Estimates, from a fitted model

Columns: ML-estimated highest optical phonon frequency [cm⁻¹]; ML-estimated elastic modulus [GPa]
BaNd2TiS6: 395 82
As3Hf: 244 150
Fm-3m K2AgBiCl6: 284 21.6
Dy3RuN4: 628 234
Pb0.9Sn0.1Sb: 100 58
K6Na2S4Cl2O23: 1293 31.5
VAsH2: 1526 107
Rb3FeBr5: 193 17.5